crystalline Co3NbN4/amorphous HfO2 interface | ML-r²SCAN (remark: a learned potential made the glass; this method failed a lab check) | effective metal work function 4.13 eV
TiSb/amorphous SiO2 interface | ML-r²SCAN (remark: a learned potential made the glass; this method failed a lab check) | effective metal work function 4.31 eV
crystalline Ta3HfN4/amorphous ZrO2 interface, with 7 O/nm² at the interface | ML-r²SCAN (remark: a learned potential made the glass; this method failed a lab check) | effective metal work function 4.51 eV
TlMo on amorphous HfSiO4 | ML-r²SCAN (remark: a learned potential made the glass; this method failed a lab check) | effective metal work function 4.10 eV
crystalline Ta3BeN4/amorphous HfO2 interface, with 4.5 O/nm² at the interface | ML-r²SCAN (remark: a learned potential made the glass; this method failed a lab check) | effective metal work function 4.51 eV
Pb3Sc/amorphous HfSiO4 interface | ML-r²SCAN (remark: a learned potential made the glass; this method failed a lab check) | effective metal work function 3.98 eV
Cu3Tc/amorphous HfSiO4 interface | ML-r²SCAN (remark: a learned potential made the glass; this method failed a lab check) | effective metal work function 4.24 eV
Al3Mn on amorphous ZrO2 | ML-r²SCAN (remark: a learned potential made the glass; this method failed a lab check) | effective metal work function 3.61 eV
Ta3Ca/amorphous HfO2 interface | ML-r²SCAN (remark: a learned potential made the glass; this method failed a lab check) | effective metal work function 3.27 eV
largely disordered NiPb on amorphous ZrO2 with 2 O/nm² between them | ML-r²SCAN (remark: a learned potential made the glass; this method failed a lab check) | effective metal work function 4.37 eV
crystalline Ir3MoC4/amorphous Al2O3 interface | ML-r²SCAN (remark: a learned potential made the glass; this method failed a lab check) | effective metal work function 4.63 eV
Y3Ti/amorphous Al2O3 interface | ML-r²SCAN (remark: a learned potential made the glass; this method failed a lab check) | effective metal work function 3.40 eV
Al3Sr on amorphous Al2O3 | ML-r²SCAN (remark: a learned potential made the glass; this method failed a lab check) | effective metal work function 3.36 eV
crystalline Hf3MoC4/amorphous HfSiO4 interface | ML-r²SCAN (remark: a learned potential made the glass; this method failed a lab check) | effective metal work function 4.37 eV
V3Ba on amorphous SiO2 | ML-r²SCAN (remark: a learned potential made the glass; this method failed a lab check) | effective metal work function 2.87 eV
AgOs/amorphous HfO2 interface | ML-r²SCAN (remark: a learned potential made the glass; this method failed a lab check) | effective metal work function 4.00 eV